Approximate values from a learned model for possibly hypothetical materials

CaMgCuSn2 (I-4m2, No. 119)
functional: ML-r2SCAN
ε2 at 1.5 eV excluding the intraband (Drude) term: 17.1

Ba8Ca2Mg (C2/m, No. 12)
functional: ML-r2SCAN
ε2 at 1.5 eV excluding the intraband (Drude) term: 14.5

Ca2Ir3AlSi4 (P-4m2, No. 115)
functional: ML-r2SCAN
ε2 at 1.5 eV excluding the intraband (Drude) term: 20.2

Mg2NiIn2 (Amm2, No. 38)
functional: ML-r2SCAN
ε2 at 1.5 eV excluding the intraband (Drude) term: 24.3

Pr2Mn3Ni9As7 (P3m1, No. 156)
functional: ML-r2SCAN
ε2 at 1.5 eV excluding the intraband (Drude) term: 21.0

WPtZn11 (C2/m, No. 12)
functional: ML-r2SCAN
ε2 at 1.5 eV excluding the intraband (Drude) term: 28.7

La8GaAl2 (Immm, No. 71)
functional: ML-r2SCAN
ε2 at 1.5 eV excluding the intraband (Drude) term: 35.5

Pd7GaAs2Te2 (I4/mmm)
functional: ML-r2SCAN
ε2 at 1.5 eV excluding the intraband (Drude) term: 39.2

SiY2Al6 (P3212, No. 153)
functional: ML-r2SCAN
ε2 at 1.5 eV excluding the intraband (Drude) term: 39.3

Hf4GaN (P2/m, No. 10)
functional: ML-r2SCAN
ε2 at 1.5 eV excluding the intraband (Drude) term: 23.6

Sc6MnGaAg9W3 (Pmmn)
functional: ML-r2SCAN
ε2 at 1.5 eV excluding the intraband (Drude) term: 24.1

Ba2Rh (Cmmm, No. 65)
functional: ML-r2SCAN
ε2 at 1.5 eV excluding the intraband (Drude) term: 15.1